Learned estimates of DFT results for real and hypothetical materials (not simulated directly)

| crystal | symmetry | method | bulk modulus [GPa] |
|---|---|---|---|
| V3Pt2Si | Fd-3m | ML-DFT (PBEsol) | 231 |
| TiVZr<sub>2</sub> intermetallic | #225 | ML-r2SCAN meta-GGA | 98 |